Surrogate-model predictions

- Pm-3m ZrRh3(111) on Pnna BiTaO4(010): ML-r2SCAN+rVV10 (remark: this method failed a lab check: work of separation) work of interfacial separation 1.67 J/m2
- Al(100) [Fm3̄m] deposited on CdSe(110) [F4̄3m]: ML-r2SCAN+rVV10 (remark: this method failed a lab check: work of separation) work of interfacial separation 0.63 J/m2
- AuSn(101̄1) [P6₃/mmc] deposited on Rb₂HgO₂(101) [I4/mmm]: ML-r2SCAN+rVV10 (remark: this method failed a lab check: work of separation) work of interfacial separation 0.58 J/m2
- BaO₂(110) [I4/mmm] deposited on AlInN₂(110) [Pmc2₁] [wurtzite (10-10)]: ML-r2SCAN+rVV10 work of interfacial separation 1.04 J/m2
- YCu₅(101̄0) [P6/mmm] deposited on SrHg(111) [Pm3̄m]: ML-r2SCAN+rVV10 work of interfacial separation 1.83 J/m2
- Li(110)–LiTaO₃(101̄0) (lithium niobate type) interface: ML-r2SCAN+rVV10 (remark: this method failed a lab check: a work of adhesion's change between two substrates) work of separation (WoS) 1.49 J/m2
- MoP(0001) [P6̄m2] deposited on HfSiO₄(101) [I4₁/amd]: ML-r2SCAN+rVV10 (remark: this method failed a lab check: work of separation) work of interfacial separation 1.79 J/m2
- CuPd(110)–Al-terminated Ta₂AlC(0001) (211 MAX type) interface: ML-r2SCAN+rVV10 (remark: this method has passed no lab check, and failed one on pairs that react) work of separation (WoS) 4.18 J/m2